Estimated by a model fitted to DFT

According to surrogate r2SCAN+rVV10, the CuAu(101)–O-terminated PtCoO2(01−11) interface (remark: this method has passed no lab check, and failed one on pairs that react) has a reversible work per unit area to separate the interface into two free surfaces of 1.8 J m⁻².

At the surrogate r2SCAN+rVV10 level, tetragonal CdZnTe2(100) [zincblende (110)] grown on tetragonal SrS2(001) shows a work per unit area to separate the interface into two free surfaces of 0.3 J m⁻².

According to surrogate r2SCAN+rVV10, rhombohedral Y2C(10-14) grown on NaTl-type LiGa(110) has a work per unit area to separate the interface into two free surfaces of 1.5 J m⁻².

According to surrogate r2SCAN+rVV10, tetragonal HgCdTe2(100) [zincblende (110)] grown on trigonal CaIr2P2(10-10) has a work per unit area to separate the interface into two free surfaces of 1.02 J m⁻².